Neural-network predictions for real and hypothetical materials

ML-r2SCAN+rVV10 with HSE06 band edges predicts that the TiS₂–1L α-In₂Se₃ (octahedral In down) interface (remark: this method failed a lab check) has an electron barrier of 0.47 eV.
ML-DFT (r2SCAN) gives Sc2Nb3C4 (I4/mmm) an energy of formation of -0.68 eV/atom.
ML-r2SCAN+rVV10 gives monolayer HfSe2 on TiN(100) a unrelaxed work of separation of 0.90 J/m².
ML-DFT (r2SCAN) gives Fe₂CeSi₂ (211) (#139) a work function of 3.64 eV.
ML-DFT (r2SCAN) predicts that spinel Cd₂GeO₄ has an electronic permittivity by r2SCAN of 4.29.
ML-r2SCAN+U on a learned potential's paths gives migration of the plutonium vacancy in PuS₂O₉ (#2) (ion charge: 3, path: the easiest) a migration barrier of 2.44 eV.
ML-DFT (r2SCAN) predicts that TaCaSr₂O₆ (101) (#12) has a surface energy of 0.82 J/m2.
ML-r2SCAN+U gives the (001) surface of MnSeS3 (Pnma) an ionization energy of 5.46 eV.
ML-r2SCAN with HSE06 band edges predicts that an O(F) center in Ho₃LiGe₂O₈F₂ (#15) (in the growth that favours it most) (remark: further charges may be stable) has a formation energy with Fermi level in mid gap of 0.57 eV.
ML-DFT (r2SCAN) gives HfGdB₄ (10-10) (#191) an adsorption energy of N by r2SCAN of -2.00 eV.
ML-r2SCAN+rVV10 predicts that Sc₄P₃Te (#194) has a plasma frequency of 2.84 eV.
ML-DFT (r2SCAN) predicts that Fe₇Bi₂Sb₇RhPb₁₄ (100) (#83) has an adsorption energy of NH3 by r2SCAN of -0.60 eV.
ML-r2SCAN+rVV10 with HSE06 band edges gives Sm on Pt's site in Rb2PtCl6 (Fm-3m) (remark: further charges may be stable; 4f levels left out) a transition level above valence band (0/-1) of 1.05 eV.
ML-RPBE predicts that the (102) surface of Mg2ZnCdS4 (I-42m) has an adsorption energy of H by RPBE of 1.47 eV.
ML-DD-RSH-CAM predicts that a V(Tc) center in Tc₂CdO₈ (#164) (remark: further charges may be stable) has a transition level above valence band (+1/0) of 4.25 eV.
ML-r2SCAN+rVV10 with HSE06 band edges gives CuBS₂ (101) on top of BaAgP (10-10) a valence offset (film less substrate) of -1.33 eV.
ML-r2SCAN+rVV10 predicts that Bi₂GaCd (102) (#122) has a work function of 4.30 eV.
ML-DFT (r2SCAN) predicts that Ag₈MgCa₃ (#160) has a shear modulus of 21.1 GPa.
ML-DFT (r2SCAN) gives a dilute La solute in Nb (Im-3m) a heat of solution from its element of 2.02 eV.
an ML model of the study of adsorption in HSE06 (starting from r2SCAN's structures) gives Hf₄GeC₃ (10-13) (#194) an adsorption energy of O by HSE06 of -2.40 eV.
ML-DFT (r2SCAN) predicts that InCo(PO4)2 (C2/c) has a hole mass of 3.9 m_e.
ML-r2SCAN+U gives ThZr₂O₆ (#136) (at 300 K) an isotopically pure lattice thermal conductivity of 7.3 W/(m K).
ML-r2SCAN+U predicts that WNbSe₂S₂ (#5) has a shear modulus of 25.6 GPa.
ML-DFT (r2SCAN) gives Al9Cu4Rh2O21 (Fm-3m) an estimated band gap of 0.00 eV.
ML-DFT (r2SCAN) gives CdCs₄SbAs (#160) (temperature: 300) a mean lattice thermal conductivity with one isotope of each element at 300 K by the Boltzmann equation in r2SCAN of 0.38 W/(m K).
ML-r2SCAN+rVV10 gives BaS (100)/Pb₃O₄ (110) (remark: this method failed a lab check) a work of separation of 0.41 J/m².
ML-DFT (r2SCAN) gives Ir₁₂Mn₃V (#12) a plasma frequency of 3.70 eV.
ML-DFT (r2SCAN) predicts that Mo₂VNb₂Sc₄C₉ (#12) has an energy of formation of -0.58 eV/atom.
ML-r2SCAN+rVV10 with HSE06 band edges gives a Se(In) center in In₂Zn₅S₈ (#3) (remark: further charges may be stable) a transition level above valence band (0/-1) of 1.55 eV.
ML-r2SCAN with HSE06's shift predicts that a-Zr–Hf–Si–O–N (27.3 at.% Zr, 6.5 at.% Hf, 4.6 at.% Si, 30.8 at.% O and 30.8 at.% N) (remark: a learned potential made the glass; this method failed a lab check) has an estimated Tauc gap of 3.15 eV.
ML-r2SCAN+rVV10 with HSE06 band edges gives Fd-3m ZnAl2O4(100) on P4/nmm NdOCl(001) (remark: 4f levels left out) a valence offset (film less substrate) of -0.86 eV.
ML-r2SCAN+rVV10 with HSE06 band edges predicts that CdCl₂ (0001) on top of hexagonal Si₃N₄ (10-10) has a valence offset (film less substrate) of -2.04 eV.